Estimated by a model fitted to DFT

With ML-predicted HSE06, we obtain for the interstitial As atom, q = +1 in HfO2 (monoclinic) a hopping barrier for long-range diffusion of 2.63 eV.

With surrogate HSE06, we obtain for a complex of the F-on-O substitution and an extra Cr atom between lattice sites at nearest-neighbour separation in monoclinic Ga2O3 a binding energy for E_F pinned at the conduction band's bottom of 0.17 eV.

With estimated HSE06, we obtain for sulfur in place of one oxygen atom next to a sodium atom at an interstitial site in sapphire (Al2O3) (remark: shallow levels aren't counted) a transition level for +1/-1 relative to the VBM of 7.48 eV.

Calculations on C in place of one O atom next to Li in place of one Si atom in α-quartz SiO2 with ML-HSE06 (remark: shallow levels aren't counted) yield a thermodynamic +1/-1 level above the valence band of 3.87 eV.